These calculated values have been blurred a little, so none is exact

Compound; Case; Functional; Remark; Result
monoclinic HfO2; Sr replacing a Hf atom beside Ca at a Hf site; approximate HSE06; "the host may rearrange around Ca_Hf–Sr_Hf(0); the host may rearrange around Ca_Hf–Sr_Hf(-1)"; 0/-1 level relative to the VBM 0.58 eV
anatase TiO2; N on O's site next to N on O's site; approximate HSE06; a level of N_O–N_O may be missing; ε(+4/+2) above the valence band maximum 2.76 eV
monoclinic ZrO2; complex of Ga at a Zr site and La in place of one Zr atom; approximate HSE06; the host may rearrange around Ga_Zr–La_Zr(0); transition level above valence band (0/-2) 1.76 eV